Machine-learning estimates, not calculations

| compound | functional | remark | work of separation [J/m²] |
|---|---|---|---|
| Cr5B3 (101) [I4/mcm] on top of PrMg (110) [Pm-3m] | surrogate r2SCAN+rVV10 | - | 3.43 |
| TaB2 (10-12) [P6/mmm] on top of MgF2 (110) [P42/mnm] | surrogate r2SCAN+rVV10 | this method failed a lab check: work of separation | 1.25 |
| Ba2HfS4 (001) [I4/mmm] on top of BaWO4 (001) [I41/a] | surrogate r2SCAN+rVV10 | - | 0.52 |
| Hf (10-10) [P63/mmc] on top of Ta (110) [Im-3m] | surrogate r2SCAN+rVV10 | - | 4.32 |